Properties predicted by machine learning for real and hypothetical materials.

ML-DFT-r2SCAN run on MgSO3 [Pnma] finished: electronic permittivity = 3.0